All values below are estimates from a machine-learned model of what the named method would give, not calculations or measurements. Some random noise has been added.

ML-estimated HSE06 predicts the binding energy (neutral pair relative to its separate neutral parts, positive if bound) for Au substituting for Ge and Au on the Ge sublattice side by side in Ge (Fd-3m) to be 0.19 eV.
ML-estimated r2SCAN+rVV10 predicts the relaxed work of separation for an overlayer of Ti(0001) on TiB(210) (FeB structure) with 2.6 H atoms per square nanometre at the buried interface (remark: this method has passed no lab check, and failed one on pairs that react) to be 4.4 J/m².
Q: What is the ML-estimated HSE06 pairing energy (isolated neutral defects minus neutral pair, positive if bound) for the B interstitial in the first coordination shell of interstitial Fe in AlN? A: 1.72 eV.
Applied to zinc-blende ZnS with Ru occupying one Zn site sitting right next to the P-on-S substitution, ML-estimated HSE06 gives the pair binding energy (neutral charge states, negative if unbound) as 3.7 eV.
Our ML-estimated r2SCAN estimate of the dopant segregation energy (best interface site relative to the semiconductor interior, negative if the interface is preferred) for an interstitial Na atom at the boundary between SiGe(110) and a film of V3Ge (remark: an idealized interface) is -0.2 eV.
Using ML-estimated r2SCAN, we find that the interfacial segregation energy (energy at the preferred interface site, taking the semiconductor interior as zero) for an interstitial O atom at the buried interface of PdIn-covered SiGe(001) (remark: an idealized interface) is about -1.4 eV.
Within ML-estimated HSE06, the binding energy (separated minus paired, all defects neutral) for interstitial Mn directly beside the Sb_Ga substitutional defect in crystalline InGaZnO4, with Ga and Zn ordered in rows comes to 0.81 eV.
According to ML-estimated r2SCAN, the segregation energy (final minus initial energy as the dopant leaves the semiconductor interior for the best interface site) for S on the Si sublattice at an interface site in the NiGa (CsCl type)/SiGe(001) stack (remark: an idealized interface) equals -1.15 eV.
In this work, the defect-defect binding energy for the nearest-neighbour pair of Li occupying one Ce site and a vacancy on the Ce sublattice in CeO2 (Fm-3m) (remark: all defects neutral) at the ML-estimated HSE06 level is -0.42 eV.
Q: What is the ML-estimated r2SCAN segregation energy (negative when the best interface site is more stable than a site inside the semiconductor) for a single Si atom replacing Ge sitting between the Sn (white tin) film and the Ge(111) surface (remark: an idealized interface)? A: -0.1 eV.
For the neutral binding energy (referenced to the two isolated neutral defects, positive if pairing is favoured) for a substitutional vanadium atom directly beside interstitial Pt in Si (Fd-3m), the ML-estimated HSE06 value is about 1.3 eV.
We consider In substituting for Si at the interface of Si(111) with an overlayer of La (remark: an idealized interface), for which the ML-estimated r2SCAN interface segregation energy is -1.17 eV.
Within the ML-estimated HSE06 approximation, the binding energy (separated minus paired, all defects neutral) for the nearest-neighbour configuration of one C atom in an interstitial position and S occupying one Si site in SiGe, ordered as zinc blende (the real alloy is random) takes the value about 2.1 eV.
ML-estimated r2SCAN puts the relaxed interfacial work of separation for an interface holding S at an areal density of 2.4 nm^-2 between Ag(111) and WSi2(001) (molybdenum disilicide structure) (remark: not checked against measurements) at 1.0 J/m2.
The short answer is that the ML-estimated r2SCAN solute segregation energy (energy with the dopant at its preferred interface site less that with it in the semiconductor) for an extra Li atom between lattice sites placed at the HfSn-on-SiGe(110) interface (remark: an idealized interface) is -0.6 eV.
